Approximate values from a learned model (not calculations)

Compound; Symmetry; System; Theory; Half the trace of the surface stress tensor (tensile positive) [N/m]
ScSbO4; I-4; (2 1 1) surface plane; ML-DFT (r2SCAN); 0.14
Cu2Sm2Ge3; Cmcm; (1 0 0) surface plane; ML-DFT (r2SCAN); 1.20
Ca2Ni3CuIn4; P-4m2; (1 1 2) surface plane; ML-DFT (r2SCAN); 0.79
Y4NiAu2Zn; R-3m; (10-11) surface; ML-DFT (r2SCAN); 1.08
Pb3SiO8; P3_221; (01-11) surface plane; ML-DFT (r2SCAN); 0.63
Nb; Im-3m; (100) surface; ML-DFT (r2SCAN); 1.96
TiRe4N3; P-6m2; (0001) surface; ML-DFT (r2SCAN); 2.00
BaTe; Fm-3m; (2 1 0) surface plane; ML-r2SCAN+rVV10; 0.38
V2W5Ge5; Cmcm; (0 1 0) surface plane; ML-DFT (r2SCAN); 3.47
Ac3YO6; R-3; (14-50) surface; ML-DFT (r2SCAN); 0.34
LaNiCd2; Cmcm; (1 1 2) surface plane; ML-DFT (r2SCAN); 1.00
Ge3Se4; C2/m; (100) surface; ML-r2SCAN+rVV10; 0.36
In2TeSe; P-6m2; (0001) surface plane; ML-r2SCAN+rVV10; 0.07
Sr3V2O8; R-3m; (10-11) surface plane; ML-DFT (r2SCAN); 0.49
GaAs; P6_3mc; (0001) surface plane; ML-DFT (r2SCAN); 0.17
LiReO4; P-1; (0 0 1) surface plane; ML-DFT (r2SCAN); 0.16
AgCu2ScS4; I-42m; (0 0 1) surface plane; ML-DFT (r2SCAN); 0.02
Zr2As2S7; Imm2; (1 3 0) surface plane; ML-r2SCAN+rVV10; 0.18
ZrPdAgAu; Pmn21; (110) surface; ML-DFT (r2SCAN); 1.27
TbSc5N6; C2/m; (131) surface; ML-DFT (r2SCAN); 3.02
ScZrGe3; Cmmm; (0 2 1) surface plane; ML-DFT (r2SCAN); 1.59
Sr2NbO4; I4/mmm; (001) surface; ML-DFT (r2SCAN); 1.06
RhZn2; I4/mmm; (1 1 0) surface plane; ML-DFT (r2SCAN); 2.62
Er3In3Te2H6O10; P21/m; (001) surface; ML-r2SCAN+rVV10; 0.38